Bear in mind that GeAsPt has an ML-estimated band gap of 0.75 electronvolts.
fwiw the ML-estimated lattice part of the thermal conductivity of KTbSb2 is 2.26 W/(m K)
Quick answer: rhombohedral AsS₂₃.₅₂O₀.₄₈I₃ (#160) has a room-temperature ML-estimated bandgap of 2.00 eV.
Short answer: ML-estimated atomic volume of Se₅Ru₃ is 17.25 Å³ per atom.
Parameter used for RbP₀.₇₅V₀.₂₅H₂O₄ — ML-estimated C11: 39.9 gigapascals
"Na0.99Li0.01YbO2","ML-estimated band gap","3.7 eV"
AsInS₄ possesses an ML-estimated bandgap of 2.61 electronvolts.
- Y2Sn0.5NiPt0.5O6: ML-estimated band-gap energy ~ 2.3 eV
MgTa2As2 exhibits an ML-estimated Debye temperature of 338 K.
Using NI3 (space group P63)? Its ML-estimated formation energy is 0.39 eV/atom.
// FIrN: ML-estimated energy gap is 1.3 electron-volts
Bear in mind that cubic PPd₅ (space group #216) has an ML-estimated melting temperature of 1441 K.
HgTm₂O₄    ML-estimated total thermal conductivity    7.3 W/(m K)
Here, tetragonal CaLaPO (#129) has an ML-estimated fundamental band gap of 1.5 electron-volts.
At room temperature, CsSmZnTe₂.₉₂Ge₀.₀₈ has an ML-estimated fundamental gap of 1.48 eV.
Short answer: ML-estimated band gap of NaSn₁.₂₆W₀.₇₄O₆ is 3.88 electron-volts.